Machine-learning estimates (not calculations)

BaCr(MnO4)2 (space group Pc) was studied in ML-r2SCAN+U, where its vl equals 5.46 km s⁻¹.
intermetallic CaCuGa9 (space group P63/mmc) was studied in ML-r2SCAN meta-GGA, where its vl equals 3.75 km s⁻¹.
zinc gallium holmium selenide (Zn2GaHo3Se8) (space group R-3m) was studied in ML-r2SCAN meta-GGA, where its vl equals 3.98 km s⁻¹.
AuCOCl (space group Cmcm) was studied in ML-r2SCAN meta-GGA, where its vl equals 2.29 km s⁻¹.